ML-r2SCAN+rVV10 with HSE06 band edges gives the Mg2NF (001)/NaErS2 (0001) interface (remark: 4f levels left out) a ΔEv (Mg2NF relative to NaErS2) of 0.07 eV. ML-r2SCAN+rVV10 gives Mn4Si9H16C9Br2 [I-4, #82] an average electron effective mass of 3.2 m0. ML-HSE06+SOC predicts that the Mg0.5625Cd0.4375S/Al0.8125In0.1875P heterojunction on a (001) AlP substrate (remark: this method failed a lab check) has a ΔEc (In0.1875Al0.8125P relative to Cd0.4375Mg0.5625S) of 0.05 eV. ML-r2SCAN+U predicts that a (102)-oriented CsBa2Cr2F11 surface [I4/mmm, #139] (from the bulk band edges) has an ionisation energy of 6.33 eV.